| compound | space group | method | bulk elastic modulus [GPa] |
|---|---|---|---|
| Y2RuIrAl | Imm2, #44 | ML-PBEsol | 124 |